crystal  space group  case  functional  remark  result
InAlAs2(110) covered by IrSn  -  -  ML-r2SCAN with HSE06 band edges  this method failed a lab check  electron Schottky barrier 0.6 eV
hexagonal Li3P(0001) with a tetragonal SrTiN2(001) overlayer  -  -  ML-r2SCAN+rVV10 with HSE06 band edges  -  valence band offset of SrTiN2 with respect to Li3P -0.3 eV
HgCdS (Hg content 43.75%)/Hg0.125Cd0.8125Mg0.0625S0.4375Se0.5625 interface (substrate: In0.25Al0.75As(001))  -  -  ML-HSE06+SOC  this method failed a lab check  conduction band offset of Hg0.125Cd0.8125Mg0.0625S0.4375Se0.5625 with respect to Hg0.4375Cd0.5625S 0.4 eV
Fe–Ta–Si–B metallic glass (89 at.% Fe, 3 at.% Ta, 4 at.% Si and 4 at.% B)  -  -  ML-DFT-r2SCAN  a learned potential made the glass  mass density 7.9 g/cm3
trigonal LaMg2MnAlP4  P3  -  ML-r2SCAN+rVV10  -  formation enthalpy -0.9 eV atom⁻¹
tetragonal Fe2CuCo3  P-4m2  -  ML-DFT-r2SCAN  -  elastic shear modulus 90 GPa
cubic LiLaSn  F-43m  -  ML-DFT-r2SCAN  -  compression modulus 40 GPa
tetragonal AgGaGeS4  I-4  -  ML-DFT-HSE06  -  estimated bandgap energy 3.1 eV
hexagonal MgS  P6_3mc  migration of the Mg interstitial, ion charge: 2, path: the easiest  ML-r2SCAN+rVV10 on a learned potential's paths  -  migration barrier E_m 0.8 eV
monoclinic Sc2Lu7C10  C2/m  -  ML-DFT-r2SCAN  -  formation enthalpy -0.5 eV atom⁻¹
tetragonal LiCu3Pd2Se3  P4/mmm  -  ML-r2SCAN+rVV10  -  compression modulus 91 GPa
tetragonal Ag2GaInTe4  I-4  vanadium incorporated on the Ga sublattice, in the growth environment that most promotes this defect  ML-r2SCAN+rVV10 with HSE06 band edges  further charges may be stable  E_form (E_F at midgap) 0.8 eV